Estimates, from a fitted model

Columns: ML-estimated low-frequency dielectric constant; ML-estimated bandgap [eV]; ML-estimated formation enthalpy [eV atom⁻¹]; ML-estimated volume per atom [Å³]; ML-estimated polycrystalline bulk modulus [GPa]
Ba6Er5Ti2Nb3O25 is 31.4 3.4 -3.46 14.39 124
CeReTaO6 is 32.5 1.3 -2.83 12.87 146
Y0.1Ru0.9S1.97 is 17.5 1.2 -0.74 15.64 158
Ba2TbNb0.9Sb0.1Ce0.018O6.036 (space group I4/m) is 36.0 3.7 -3.37 15.17 141
HfNF (space group R-3m) is 18.0 3.4 -2.84 12.28 178
RbRhC4O8 is 4.78 4.0 -1.38 15.67 18.4
Sr2Ni3Sb4O15 is 12.2 2.8 -1.88 12.35 114
K2CsZnBr5 is 5.7 5.4 -1.80 35.4 11.6
BaMgO2 is 14.8 5.0 -2.96 16.05 92
GeWO4 is 16.6 1.3 -1.97 10.74 189
SrTePdO6 (space group P-31c) is 9.8 2.0 -1.55 13.91 95
Ba2Cu(ClO)2 is 9.5 2.1 -2.42 20.1 55
CuZnS2 is 9.8 1.5 -0.62 18.53 80
Ca2NdNbO6 is 28.5 3.9 -3.37 13.54 137
LiZnSbO4 is 10.5 3.8 -1.90 10.88 123
Be0.4Mg0.6O is 9.2 8.2 -3.11 8.58 168